However they are worded, all statements below give machine-learned estimates of the named method's results, not calculations or measurements. Some random noise has been added.

The binding energy Eb (positive means attraction) for neutral pair from neutral constituents obtained with ML-predicted DFT-HSE06 for Bi on Ge's site next to Pd on Ge's site in diamond-cubic Ge (Fd-3m) is 1.46 eV.
Entry for Ga on Ge's site next to Zr on Ge's site in zinc-blende SiGe (F-43m, an ordered alloy): ML-predicted DFT-HSE06 binding energy (neutral defects, energy released on pairing) = 0.4 eV.
ML-predicted DFT-HSE06 | the platinum–lithium complex (Pt(i)–Li(Ge)) in diamond-cubic Ge (#227) | binding energy E_b (positive if bound) for neutral defects | about 3.4 eV
For a system consisting of a vacancy decorated with two Sb on adjacent substitutional sites in Ge, the ML-predicted DFT-HSE06 overall cluster binding energy (all species neutral, positive when more stable than the fully separated parts) is 2.88 eV.
Next is a monovacancy with three N substituted in its first shell in diamond cubic silicon (#227) with the H_i defect attached, where ML-predicted DFT-HSE06 puts the interstitial binding energy (relative to the existing neutral cluster and a distant neutral interstitial, positive if bound) at 2.7 eV.
Method: ML-predicted DFT-HSE06; property: binding energy of the complex (> 0 is attractive) for neutral defects; structure: La on Si's site next to interstitial H in zinc-blende SiGe (F-43m, an ordered alloy); value: 2.2 eV.
Modelling Au on Si's site next to Zr on Si's site in zinc-blende SiGe (F-43m, an ordered alloy) with ML-predicted DFT-HSE06, one finds that the binding energy (positive if they attract) (between neutral defects) is 1.0 eV.
